LaPa3Rb4O12 (space group Imm2, No. 44) by ML-r²SCAN -> volume per atom 17.4 A^3/atom
InCa5Ge2 (space group I4/mcm, No. 140) by ML-r²SCAN -> bandgap calculated with spin–orbit coupling (SOC) 0.00 eV
Ba6F2SbAs (space group P2_1/c, No. 14) by ML-r2SCAN+rVV10 -> 11 component of the elastic stiffness tensor in Voigt notation 43 GPa
YLiSrSe3 (space group P2_1/m, No. 11) by ML-r2SCAN + spin-orbit coupling -> valence-band spin-splitting coefficient α 0.0000 eV Å
ordered Ca2Sn0.5Ge0.5 (space group Pnma, No. 62) by ML-r²SCAN -> electron mass parallel to the c-axis 0.56 m₀
Fm-3m Ni(100) on Fm-3m Li2O(111), fit 2 by ML-r2SCAN+rVV10 with HSE06 band edges (remark: this method failed a lab check) -> hole barrier height 2.52 eV
IrSCl (space group P3m1) by ML-r2SCAN + spin-orbit coupling -> VB spin splitting 96.63 meV
Ti6Pu3SeS2 (space group P1, No. 1) by ML-r²SCAN -> ρ_0 × λ 62.8 ×10⁻¹⁶ Ω m²
Fe2Li3SbO6 (space group Cm, No. 8) by ML-r²SCAN -> mean-field critical temperature 143 K
La4O5Se (space group P-3m1, No. 164) by ML-HSE06 -> bandgap calculated with spin–orbit coupling (SOC) 3.36 eV
RaNi2CoO5 (space group I4/mcm) by ML-r2SCAN+U -> d ln M/d ln V 0.23
BiNaLi2Br6 (space group R-3, No. 148) by ML-r2SCAN + spin-orbit coupling -> conduction-band spin splitting 0.0 meV
HgLi2SiSe3S (space group Cm, No. 8) by ML-r2SCAN+rVV10 -> minimal lattice thermal conductivity (k_min) 0.494 W/(m·K)
Sr3MnSb12 (space group R-3, No. 148) by ML-r²SCAN -> current spin polarisation P -1 %
ZnCa2P2 (space group Cmc2_1, No. 36) by ML-r²SCAN -> estimated band-gap deformation potential dE_g/d ln V 1.59 eV
BeSrI4 (space group Pnma, No. 62) by ML-r2SCAN+rVV10 and r2SCAN -> average longitudinal optical (LO) phonon energy 18.4 meV